ML estimates (not simulated directly).

| compound | space group | theory | predicted least direct gap with spin-orbit coupling [eV] |
|---|---|---|---|
| Ga2CsRbCl8 | R-3 | ML-r²SCAN+rVV10 | 5.3 |
| Sr4SbTe2F | I4/mmm | ML-r²SCAN+rVV10 | 1.3 |
| C2HN3PbS | Pbca | ML-HSE | 2.8 |
| Tc3TeIBr3Cl3 | P-1 | ML-r²SCAN+rVV10 | 1.2 |